amorphous Se0.54As0.28Si0.13S0.05 / ML-HSE06 (remark: a learned potential made the glass) / estimated E_gap (excl. tail states): 2.49 eV
amorphous AlScOx (Al:Sc = 85:15) / ML-r2SCAN (remark: a learned potential made the glass) / estimated E_gap (incl. tail states): 4.19 eV
amorphous Sb9Si6Te68Ga17 / ML-HSE06 (remark: a learned potential made the glass) / estimated E_gap (excl. tail states): 1.36 eV
amorphous Y0.41La0.29Ta0.16Si0.14O1.73 / ML-HSE06 (remark: a learned potential made the glass) / estimated E_gap (incl. tail states): 5.17 eV
amorphous As54Ge7S39 / ML-r2SCAN+D3 (remark: a learned potential made the glass) / estimated E_gap (excl. tail states): 1.72 eV
amorphous Si52Mg48 oxide / ML-HSE06 (remark: a learned potential made the glass) / estimated E_gap (incl. tail states): 5.39 eV
amorphous silicon scandium magnesium aluminum oxynitride (Si0.53Sc0.25Mg0.12Al0.1O1.019N0.458) / ML-r2SCAN (remark: a learned potential made the glass) / estimated E_gap (incl. tail states): 3.20 eV
amorphous Mg56Ta44 oxynitride with 8% N / ML-r2SCAN (remark: a learned potential made the glass) / estimated E_gap (incl. tail states): 3.45 eV
amorphous Si0.68Sr0.32O1.68 / ML-r2SCAN (remark: a learned potential made the glass) / estimated E_gap (incl. tail states): 4.30 eV
amorphous Se0.52Ge0.32As0.16 / ML-r2SCAN+D3 (remark: a learned potential made the glass) / estimated E_gap (excl. tail states): 1.51 eV
amorphous As93Y7 oxide / ML-r2SCAN (remark: a learned potential made the glass) / estimated E_gap (incl. tail states): 3.26 eV
amorphous silicon magnesium aluminum titanium oxynitride (Si0.35Mg0.34Al0.25Ti0.06O1.042N0.329) / ML-HSE06 (remark: a learned potential made the glass) / estimated E_gap (incl. tail states): 3.84 eV
amorphous Te0.59Ge0.28Ga0.13 / ML-r2SCAN+D3 (remark: a learned potential made the glass) / estimated E_gap (excl. tail states): 1.00 eV
amorphous As0.72Sb0.28 / ML-r2SCAN+D3 (remark: a learned potential made the glass) / estimated E_gap (excl. tail states): 1.18 eV
amorphous scandium silicon aluminum oxynitride (Sc0.58Si0.35Al0.07O0.838N0.558) / ML-r2SCAN (remark: a learned potential made the glass) / estimated E_gap (incl. tail states): 3.01 eV
amorphous Te67Ta33 oxynitride with 35% N / ML-HSE06 (remark: a learned potential made the glass) / estimated E_gap (incl. tail states): 2.69 eV